* Rh4AgP12 [Im-3, no. 204]: ML-r2SCAN meta-GGA ρ(300 K) 132 μΩ-cm
* hafnium carbide (HfC) [Fm-3m, no. 225]: ML-r2SCAN meta-GGA ρ(300 K) 13.9 μΩ-cm
* CaMg3Nb6Ga2 [R3, no. 146]: ML-r2SCAN meta-GGA ρ(300 K) 104 μΩ-cm
* SrAl2 [R-3m, no. 166]: ML-r2SCAN meta-GGA ρ(300 K) 24.4 μΩ-cm